Task: estimate the ML-hybrid DFT (HSE06) result for Cs9Rb6Na3SbCl22 (space group C2/m, No. 12).
Answer: predicted band gap 1.1 eV

Task: estimate the ML-r²SCAN+rVV10 result for (ClO2)GeF5 (space group C2221).
Answer: CBM effective mass 12 mₑ